- Ni5MgAs4 (Cmc2_1): ML-DFT-r2SCAN room-temperature resistivity 56 uOhm cm
- Mg5YLa4 (P4/mmm): ML-DFT-r2SCAN room-temperature resistivity 69 uOhm cm
- Ni5Pd4Mg (P4/mmm): ML-DFT-r2SCAN room-temperature resistivity 6 uOhm cm
- Sc4Pd3Mg (P4/mmm): ML-DFT-r2SCAN room-temperature resistivity 22 uOhm cm
- YGe2 (Cmcm): ML-DFT-r2SCAN room-temperature resistivity 28 uOhm cm
- ZnCaSr3 (P2_1): ML-DFT-r2SCAN room-temperature resistivity 59 uOhm cm
- MgLa3 (Pnma): ML-DFT-r2SCAN room-temperature resistivity 232 uOhm cm
- K3CdNp2O9 (P-3m1): ML-DFT-r2SCAN room-temperature resistivity 68 uOhm cm
- YFeN2 (Amm2): ML-DFT-r2SCAN room-temperature resistivity 78 uOhm cm
- AuAg6Ga10Lu3YDy3 (P3m1): ML-DFT-r2SCAN room-temperature resistivity 33 uOhm cm
- ZnSrBa4 (P4/mmm): ML-DFT-r2SCAN room-temperature resistivity 61 uOhm cm
- GaHf4C2 (I-43m): ML-DFT-PBEsol room-temperature resistivity 58 uOhm cm
- Zr2MoP2 (P4/nmm): ML-DFT-PBEsol room-temperature resistivity 23 uOhm cm
- Zn2Ge2P3 (Cm): ML-DFT-r2SCAN room-temperature resistivity 44 uOhm cm
- Au4Ag4Cu (I4/mmm): ML-DFT-r2SCAN room-temperature resistivity 3.6 uOhm cm
- InNi2Mg (Fm-3m): ML-DFT-r2SCAN room-temperature resistivity 6 uOhm cm
- Ga2V2Ta (C2/m): ML-DFT-r2SCAN room-temperature resistivity 37 uOhm cm
- Zn2CoHf6 (P-62m): ML-PBEsol with spin–orbit coupling room-temperature resistivity 95 uOhm cm
- Mg2HfIr2Pd (P31m): ML-DFT-r2SCAN room-temperature resistivity 14 uOhm cm
- Mo3Fe3V6Y (P4/mmm): ML-DFT-r2SCAN room-temperature resistivity 47 uOhm cm
- Cu2LaLiP2 (P-3m1): ML-DFT-r2SCAN room-temperature resistivity 49 uOhm cm
- Al2U (Fd-3m): ML-DFT-r2SCAN room-temperature resistivity 54 uOhm cm
- In7Si (R3m): ML-PBEsol with spin–orbit coupling room-temperature resistivity 20 uOhm cm
- VP (I4/m): ML-DFT-r2SCAN room-temperature resistivity 47 uOhm cm
- Ni2PaGe2 (P2_12_12_1): ML-DFT-r2SCAN room-temperature resistivity 80 uOhm cm
- Zn2V5Y (I4/mmm): ML-PBEsol with spin–orbit coupling room-temperature resistivity 93 uOhm cm
- PuTaSi6O2 (P2): ML-DFT-PBEsol room-temperature resistivity 75 uOhm cm
- In4C3 (R-3m): ML-DFT-r2SCAN room-temperature resistivity 34 uOhm cm
- NiAu5 (Cmmm): ML-DFT-PBEsol room-temperature resistivity 8 uOhm cm
- Ca2NiCu (P21/m): ML-DFT-r2SCAN room-temperature resistivity 12 uOhm cm
- Pd5CuMnHf3 (P4/mmm): ML-DFT-r2SCAN room-temperature resistivity 22 uOhm cm
- SnHf2Sb3 (P-4m2): ML-PBEsol with spin–orbit coupling room-temperature resistivity 37 uOhm cm